Estimated by a model fitted to DFT

ML-DFT-HSE06 predicts that Fe$_{\mathrm{i}}$-In$_{\mathrm{Al}}$ in θ-aluminum oxide in C2/m has a complex binding energy (energy released on pairing) for Fermi level at the conduction band minimum of 0.27 eV.